A fitted model's guesses (not calculations).

[ML-r²SCAN+rVV10 shifted to the HSE06 gap] K2FeMoS4 (space group Fddd): long-wavelength Δn = 0.71